Estimates, from a fitted model

compound | ML-estimated Young modulus [GPa]
LiAsNiO4 (Pnma, No. 62) | 137
Ti0.9W0.1C | 480
NdCd4 | 65
InTiCo2 (Fm-3m, No. 225) | 194
Ti3Si0.39Ge0.61C2 (P63/mmc, No. 194) | 318
Pd0.06Ru0.94 | 444
Os5NbTiTaZrHf | 292
AlCr3 | 227
O2V2C3N | 136
Nd3Ir2Ge3 (Cmcm) | 125
AlTa6SiC4 | 326
Ta0.33Zn0.09Fe0.36Al0.22 | 246
Ta0.9V0.1C0.994 | 515
Ta0.33Fe0.3825F0.0675Al0.22 | 249
Cu0.2Sb1.4Bi0.6Te2Se | 46.4
PbRb4O4 | 31.3